ML-G0W0 with spin-orbit coupling predicts that Cs8As2Se in Immm, #71 has a predicted band gap of 1.3 eV.
ML-r2SCAN+rVV10 predicts that Mg3Zn4Ge4Sb3P7 in P21, #4 has a shear modulus of 36 GPa.
ML-HSE06 gives amorphous Si54Mg25Al21 oxide (remark: a learned potential made the glass) a predicted gap with tail states of 5.5 eV.
ML-r²SCAN predicts that the (105) surface of SrNi2Zn2 in I4/mmm has a work function of 3.2 eV.
ML-r2SCAN+rVV10 gives PuF4 (plutonium(IV) fluoride) in P21/c, #14 (remark: without LO-TO splitting) a highest zone-center phonon frequency of 563 cm-1.
ML-r²SCAN gives the (001) face of LaZnGeO in P4/nmm, #129 a surface energy of 1.0 J/m2.
ML-r2SCAN+rVV10 gives trigonal HfS2(0001) deposited on rhombohedral KLaS2(0001) (remark: this method failed a lab check) a work of separation of 0.3 J/m².
ML-HSE06 predicts that HgAsS2 in P21/c, #14 has a predicted band gap of 2.2 eV.
ML-r²SCAN gives amorphous As51Y49 oxide (remark: a learned potential made the glass) a formation energy of -2.8 eV/atom.
ML-PBEsol predicts that CrAs in P63/mmc has a phonon-limited resistivity at 300 K of 46 μΩ cm.
ML-r2SCAN+rVV10 predicts that CuAuInAlTe4 in I-4 (temperature: 300) has a mean lattice thermal conductivity with one isotope of each element at 300 K by the Boltzmann equation in r2SCAN of 0.7 W/(m K).
ML-r²SCAN gives the (100) surface of MgSnO3 in I4/mcm an adsorption energy of H by r2SCAN of -0.6 eV.
ML-r2SCAN+rVV10 gives melt-quenched amorphous silicon boron oxynitride (Si0.84B0.16O1.396N0.349) (remark: a learned potential made the glass) a formation energy of -2.4 eV/atom.
ML-r²SCAN gives pyrochlore Lu2Os2O7 a plasma frequency of 1.3 eV.
ML-r²SCAN predicts that HfAl3 on Si(111) has an interface energy of 1.1 J/m².
ML-r²SCAN predicts that BaCaPtSi3 in P-62m, #189 has a bulk modulus of 72 GPa.
ML-HSE06 + spin-orbit coupling gives the In0.0625Al0.0625Ga0.875As0.625P0.3125Sb0.0625–AlGaAs (68.75% Al) heterointerface, strained to Ge (110) (remark: this method failed a lab check) a hole barrier from the first layer into the second of 0.4 eV.
ML-r2SCAN+rVV10 with HSE06 band edges predicts that orthorhombic LiB3O5(210) on top of pyrochlore La2Zr2O7(110) has a valence offset (film less substrate) of -1.2 eV.
ML-PBEsol gives the (01-12) face of TlMg2Te2Se in P-3m1, #164 a surface energy of 0.3 J/m2.
ML-HSE06 + spin-orbit coupling predicts that GaAs/In0.3125Al0.1875Ga0.5As on InP(001) (remark: this method failed a lab check) has a hole barrier from the first layer into the second of 0.2 eV.
ML-r2SCAN+U gives Ca3W2O10 in P42nm, #102 a shear modulus of 40 GPa.
ML-r²SCAN predicts that GaFe4Ni3Ag2Pt6 in I-4m2, #119 has a formation energy of -0.2 eV/atom.
ML-r²SCAN predicts that a neutral N vacancy (V_N) in Li2ZnHf2N4 in P3m1, #156 (in the nitrogen-rich limit) has a formation energy of 3.4 eV.
ML-r²SCAN predicts that amorphous Al2O3 with a CdAg overlayer (remark: a learned potential made the glass) has a unrelaxed work of separation of 0.5 J/m².
ML-r2SCAN+rVV10 gives fcc Th(100) deposited on cubic TiN(100), coincidence cell 2 (remark: this method failed a lab check) a work of separation of 2.0 J/m².
ML-r²SCAN gives Ca2MgOsO6 in I4/m, #87 a plasma frequency of 1.5 eV.
ML-r2SCAN on a learned potential's paths predicts that C migration by the vacancy mechanism in V3GaC in Pm-3m (path: the easiest) has a migration barrier of 3.7 eV.
ML-r2SCAN with HSE06 band edges predicts that Fe at the Mg position (Fe_Mg) in Mg2TaN3 in C2/m, #12 (growth conditions most conducive to defect formation) (remark: further charges may be stable) has a formation energy with Fermi level in mid gap of 0.6 eV.
ML-r²SCAN predicts that Sr(BrO3)2 in C2/c has a formation energy of -0.7 eV/atom.
ML-r2SCAN with HSE06 band edges predicts that RhO2 on InP(110) (remark: this method failed a lab check) has an electron barrier of 0.5 eV.
ML-r2SCAN+rVV10 with HSE06 band edges predicts that a Sc interstitial (Sc_i) in Zn4TeSe3 in P-43m, #215 (growth conditions most conducive to defect formation) (remark: further charges may be stable) has a formation energy with Fermi level in mid gap of 2.1 eV.
ML-r²SCAN predicts that the (001) face of Fe4RuGeB2 in I4/mcm, #140 has an adsorption energy of COOH by r2SCAN of -1.3 eV.